Estimates for ideal, clean interfaces

{"compound": "P2_1/m Nb2Se3 (10-1) on Pnma Sr3SiO (100)", "method": "estimated r2SCAN+rVV10", "remark": "this method failed a lab check: work of separation", "W_sep [J/m^2]": 1.07}